Estimates for ideal, clean interfaces

When a film of LaGa2(10-12) [P6/mmm] on PdCu3(110) [Pm-3m] is calculated with estimated r2SCAN+rVV10, the work of separation W_sep is 2.95 J/m^2. When a film of SrZn2As2(10-11) [P-3m1] on Cs2O(10-14) [R-3m] is calculated with estimated r2SCAN+rVV10, the work of separation W_sep is 0.82 J/m^2. We ran estimated r2SCAN+rVV10 on a film of AuSn(10-10) [P63/mmc] on Cu2ZnSnS4(100) [I-4] (remark: this method failed a lab check: work of separation) and found that its work of separation W_sep is 0.95 J/m^2. When a film of V3Sb(110) [Pm-3n] on RuIn3(101) [P42/mnm] is calculated with estimated r2SCAN+rVV10 (remark: this method failed a lab check: work of separation), the work of separation W_sep is 3.95 J/m^2. We ran estimated r2SCAN+rVV10 on a film of SrPd5(0001) [P6/mmm] on MoO2(010) [P21/c] and found that its work of separation W_sep is 1.83 J/m^2. We ran estimated r2SCAN+rVV10 on a film of SrCuAs(10-10) [P63/mmc] on SrZrO3(100) [Pm-3m] and found that its work of separation W_sep is 1.05 J/m^2. When Pbam Ti9Se2(100) on Pnma NiGe(101) is calculated with estimated r2SCAN+rVV10, the work of separation W_sep is 4.28 J/m^2. We ran estimated r2SCAN+rVV10 on P63/mmc Hf2S(0001) on Fm-3m BaF2(111) (remark: this method failed a lab check: work of separation) and found that its work of separation W_sep is 0.98 J/m^2. When a film of Mo2B(211) [I4/mcm] on RbAlF4(100) [P4/mbm] is calculated with estimated r2SCAN+rVV10 (remark: this method failed a lab check: work of separation), the work of separation W_sep is 0.64 J/m^2. When a film of Pt2Si(101) [I4/mmm] on CaSO4(001) [Cmcm] is calculated with estimated r2SCAN+rVV10 (remark: this method failed a lab check: work of separation), the work of separation W_sep is 0.36 J/m^2. When a film of YCu5(0001) [P6/mmm] on AlB2(10-11) [P6/mmm] is calculated with estimated r2SCAN+rVV10, the work of separation W_sep is 3 J/m^2. We ran estimated r2SCAN+rVV10 on a film of Y2BiO2(103) [I4/mmm] on Ag(111) [Fm-3m] and found that its work of separation W_sep is 1.15 J/m^2. We ran estimated r2SCAN+rVV10 on Ru(0001) on top of MgWO4(−111) (remark: this method failed a lab check: a work of adhesion's change between two substrates) and found that its work of separation W_sep is 1.28 J/m^2. We ran estimated r2SCAN+rVV10 on a film of TaN(11-20) [P-62m] on VTc(100) [Pm-3m] and found that its work of separation W_sep is 5.41 J/m^2. We ran estimated r2SCAN+rVV10 on a film of CoAl2O4(111) [Fd-3m] on NiPS3(001) [C2/m] and found that its work of separation W_sep is 0.65 J/m^2. When a film of YCu5(10-10) [P6/mmm] on InF3(10-14) [R-3c] is calculated with estimated r2SCAN+rVV10 (remark: this method failed a lab check: work of separation), the work of separation W_sep is 3.53 J/m^2. When a film of Co2Si(101) [Pnma] on Nb3B4(001) [Immm] is calculated with estimated r2SCAN+rVV10, the work of separation W_sep is 5.02 J/m^2. When Pbcn V2C(010) on R-3m PtCoO2(01-12) is calculated with estimated r2SCAN+rVV10, the work of separation W_sep is 3.66 J/m^2. When I-42d MgSiAs2(001) on Fd-3m MgAl2O4(100) is calculated with estimated r2SCAN+rVV10, the work of separation W_sep is 2.56 J/m^2. We ran estimated r2SCAN+rVV10 on a film of CoCr2O4(100) [Fd-3m] on Ba2ZnO3(001) [C2/c] and found that its work of separation W_sep is 2.2 J/m^2. We ran estimated r2SCAN+rVV10 on P-3m1 Ag2F(10-10) on P-3m1 Rb2PtC2(10-10) (remark: this method failed a lab check: work of separation) and found that its work of separation W_sep is 0.58 J/m^2. When Fe(110) on Y2SiO5(−111) (X2 oxyorthosilicate structure) is calculated with estimated r2SCAN+rVV10 (remark: this method failed a lab check: a work of adhesion's change between two substrates), the work of separation W_sep is 1.38 J/m^2. When a film of ZrRh3(110) [Pm-3m] on LaTaO4(100) [P21/c] is calculated with estimated r2SCAN+rVV10 (remark: this method failed a lab check: work of separation), the work of separation W_sep is 2 J/m^2. We ran estimated r2SCAN+rVV10 on a film of Ti2AlC(0001) [P63/mmc] on VB(010) [Cmcm] and found that its work of separation W_sep is 5.37 J/m^2.